Properties predicted by machine learning for real and hypothetical materials (not calculations).

Task: estimate the ML-r2SCAN+rVV10 result for the V6Si5 (010) (Ibam)/Cu3Al (100) (Pmmn) interface (remark: this method failed a lab check).
Answer: work of separation 3.3 J/m²

Task: estimate the ML-r2SCAN+rVV10 result for the Ta2Se (001) (P4/nmm)/Mo (110) (Im-3m) interface, fit 2 (remark: this method failed a lab check).
Answer: work of separation 1.7 J/m²

Q: What does ML-r2SCAN+rVV10 give for Fm-3m GeTe(110) on P2/c ScTaO4(110) (remark: this method failed a lab check)?
A: The work of separation is 0.5 J/m².

Q: What does ML-r2SCAN+rVV10 give for the Ti (0001) (P6_3/mmc)/SrTiO3 (110) (Pm-3m) interface (remark: this method failed a lab check)?
A: The work of separation is 2.8 J/m².

Task: estimate the ML-r2SCAN+rVV10 result for the LuIr2 (111) (Fd-3m)/CsICl2 (01-12) (R-3m) interface (remark: this method failed a lab check).
Answer: work of separation 2.1 J/m²

Task: estimate the ML-r2SCAN+rVV10 result for the Co2MnGe (100) (Fm-3m)/AlGaAs2 (100) (P-4m2) [zincblende (110)] interface (remark: this method failed a lab check).
Answer: work of separation 2.7 J/m²

Task: estimate the ML-r2SCAN+rVV10 result for Fm-3m ScB12(111) on F-43m ScNiSb(100) (remark: this method failed a lab check).
Answer: work of separation 3.2 J/m²

Q: What does ML-r2SCAN+rVV10 give for the Ba2SnO4 (001) (I4/mmm)/Hf2Si (001) (I4/mcm) interface (remark: this method failed a lab check)?
A: The work of separation is 1.8 J/m².

Task: estimate the ML-r2SCAN+rVV10 result for the MoS2 (0001) (P6_3/mmc)/ZrS2 (0001) (P-3m1) interface (remark: this method failed a lab check).
Answer: work of separation 0.3 J/m²

Task: estimate the ML-r2SCAN+rVV10 result for Pnma NiGe(001) on Fm-3m PbSe(110) (remark: this method failed a lab check).
Answer: work of separation 1.0 J/m²

Task: estimate the ML-r2SCAN+rVV10 result for the PtCoO2 (01-12) (R-3m)/ZnO (10-10) (P6_3mc) interface (remark: this method failed a lab check).
Answer: work of separation 1.5 J/m²

Task: estimate the ML-r2SCAN+rVV10 result for the AgBr (110) (Fm-3m)/ZrW2 (111) (Fd-3m) interface (remark: this method failed a lab check).
Answer: work of separation 2.8 J/m²